Surrogate-model predictions

C15 YNi2(100)/orthorhombic NiGe(001) | estimated r2SCAN+rVV10 | work of separation per unit area: 3.2 J m⁻²
tetragonal Hf3Si2(110)/monoclinic Pt3Si(11-1) | estimated r2SCAN+rVV10 | work of separation per unit area: 5.2 J m⁻²
C2/m NbTe2(10-1) on Fm-3m Pt(111) | estimated r2SCAN+rVV10 | work of separation per unit area: 1.7 J m⁻²
wurtzite-derived Mg2PN3(100)/orthorhombic BeSiN2(100) | estimated r2SCAN+rVV10 | work of separation per unit area: 2.3 J m⁻²
I4/mcm Nb5Ge3(101) on P21 HfZrO4(10-2) [ferroelectric hafnia (210)] | estimated r2SCAN+rVV10 (remark: this method failed a lab check: work of separation) | work of separation per unit area: 2.2 J m⁻²
Pm-3n Cr3Si(110) on Cc Cu2SnS3(010) | estimated r2SCAN+rVV10 (remark: this method failed a lab check: work of separation) | work of separation per unit area: 3.7 J m⁻²
L12 VIr3(100)/rhombohedral GeSb2Te4(0001) | estimated r2SCAN+rVV10 (remark: this method failed a lab check: work of separation) | work of separation per unit area: 2.1 J m⁻²
cubic ThN(110)/cubic YIr2(111) | estimated r2SCAN+rVV10 | work of separation per unit area: 2.8 J m⁻²
tetragonal Ca4Sb2O(001)/rhombohedral GaF3(10-14) | estimated r2SCAN+rVV10 | work of separation per unit area: 1.1 J m⁻²
trigonal SnSe2(0001)/scheelite CaWO4(101) | estimated r2SCAN+rVV10 | work of separation per unit area: 0.3 J m⁻²
orthorhombic YGe(010)/monoclinic Y2Si2O7(110) | estimated r2SCAN+rVV10 (remark: this method failed a lab check: work of separation) | work of separation per unit area: 1.2 J m⁻²
Pm-3n Mo3Ga(111) on P213 PdGa(111) | estimated r2SCAN+rVV10 | work of separation per unit area: 4.5 J m⁻²
Amm2 KNbO3(100) on F-43m InP(100) | estimated r2SCAN+rVV10 | work of separation per unit area: 0.7 J m⁻²
tetragonal TaTe4(100)/orthorhombic V3B4(112) | estimated r2SCAN+rVV10 | work of separation per unit area: 1.1 J m⁻²
cubic CoSi2(110)/orthorhombic Pd2B(010) | estimated r2SCAN+rVV10 | work of separation per unit area: 2.9 J m⁻²
C2/m Hf2Te(100) on R-3m Bi2Se3(0001) | estimated r2SCAN+rVV10 (remark: this method failed a lab check: work of separation) | work of separation per unit area: 1.2 J m⁻²
cubic Ir(100)/tetragonal CuAu(001) | estimated r2SCAN+rVV10 | work of separation per unit area: 4.7 J m⁻²
half-Heusler LiAlSi(100)/tetragonal Ba3TiS5(001) | estimated r2SCAN+rVV10 | work of separation per unit area: 1.3 J m⁻²
hexagonal WC(10-10)/MAX-phase Ti2AlN(10-10) | estimated r2SCAN+rVV10 | work of separation per unit area: 3.1 J m⁻²
orthorhombic VB(010)/cubic YSb(100) | estimated r2SCAN+rVV10 | work of separation per unit area: 3.1 J m⁻²
Fm-3m NdN(100) on I41/a CaWO4(001) | estimated r2SCAN+rVV10 | work of separation per unit area: 1.1 J m⁻²
cubic ScSb(100)/perovskite KMgH3(110) | estimated r2SCAN+rVV10 (remark: this method failed a lab check: work of separation) | work of separation per unit area: 1 J m⁻²
Pnma PtSi(100) on P-3m1 Ge2As2Te5(0001) | estimated r2SCAN+rVV10 (remark: this method failed a lab check: work of separation) | work of separation per unit area: 0.8 J m⁻²
hexagonal BaAg5(0001)/orthorhombic BaZnOS(110) | estimated r2SCAN+rVV10 (remark: this method failed a lab check: work of separation) | work of separation per unit area: 1.3 J m⁻²
Fm-3m TiN(100) on Cmcm CsCuO(010) | estimated r2SCAN+rVV10 (remark: this method failed a lab check: work of separation) | work of separation per unit area: 0.6 J m⁻²
P6/mmm SrAg5(0001) on Cmc21 Zn2PN3(100) | estimated r2SCAN+rVV10 (remark: this method failed a lab check: work of separation) | work of separation per unit area: 1.2 J m⁻²
orthorhombic MoP2(021)/hexagonal TaSi2(10-11) | estimated r2SCAN+rVV10 | work of separation per unit area: 2.7 J m⁻²
cubic RhSi(110)/α-Ti3SiC2(0001) | estimated r2SCAN+rVV10 | work of separation per unit area: 4.2 J m⁻²
orthorhombic VB(010)/cubic GaN(110) | estimated r2SCAN+rVV10 (remark: this method failed a lab check: work of separation) | work of separation per unit area: 3.7 J m⁻²
B-ended aluminium diboride-structured ScB2(11−21) covered by Na(110) | estimated r2SCAN+rVV10 (remark: this method has passed no lab check, and failed one on pairs that react) | interface separation energy: 1.5 J m⁻²
cubic VN(100)/C15 PrMg2(100) | estimated r2SCAN+rVV10 | work of separation per unit area: 2 J m⁻²
Im-3m Cs(100) on Cmc21 Bi2SiO5(100) | estimated r2SCAN+rVV10 (remark: this method failed a lab check: work of separation) | work of separation per unit area: 0.7 J m⁻²